Rough figures, taken from calculations and perturbed at random

Q: What does approximate HSE06 give for the Lu_Hf-S_O complex in baddeleyite-type HfO2 (remark: Lu_Hf–S_O(+7) may not be converged; S_O(+8) may not be converged; a level of Lu_Hf–S_O may be missing)?
A: The equilibrium binding energy at the host's own trapped hole's level is 1.33 eV.

Task: estimate the approximate HSE06 result for the nearest-neighbour configuration of the S_C substitutional defect and an empty C lattice site in 4H-SiC (remark: S_C–v_C(+4) may not be converged).
Answer: binding energy at E_F = the valence band's top -1.4 eV

Q: What does approximate HSE06 give for the C_O substitutional defect adjacent to the O monovacancy in alpha-Al2O3?
A: The 0/-1 level relative to the VBM is 5.03 eV.